Machine-learning estimates for known or invented materials.

Q: What does ML-r2SCAN meta-GGA give for a-(Al2O3)0.325(La2O3)0.301(HfO2)0.374 (remark: a learned potential made the glass)?
A: The static relative permittivity is 17.4.

Q: What does ML-r2SCAN meta-GGA give for amorphous Ga33Sn29Al20Zn18 oxide (remark: a learned potential made the glass)?
A: The static relative permittivity is 12.3.

Q: What does ML-r2SCAN meta-GGA give for a-Ge14As8P5Se73 (at.%) (remark: a learned potential made the glass)?
A: The static relative permittivity is 8.7.

Task: estimate the ML-r2SCAN meta-GGA result for a-(In2O3)0.667(WO3)0.283(ZnO)0.05 (remark: a learned potential made the glass).
Answer: static relative permittivity 17.2

Q: What does ML-r2SCAN meta-GGA give for amorphous Sb12Sn11Se77 (remark: a learned potential made the glass)?
A: The static relative permittivity is 15.2.

Task: estimate the ML-r2SCAN meta-GGA result for a-(B2O3)0.336(GeO2)0.54(Ta2O5)0.124 (remark: a learned potential made the glass).
Answer: static relative permittivity 6.33

Task: estimate the ML-r2SCAN meta-GGA result for a-(SiO2)0.796(Al2O3)0.105(TiO2)0.099 (remark: a learned potential made the glass).
Answer: static relative permittivity 4.84

Task: estimate the ML-r2SCAN meta-GGA result for a-Si0.73Zr0.27O0.94N0.71 (remark: a learned potential made the glass).
Answer: static relative permittivity 10.1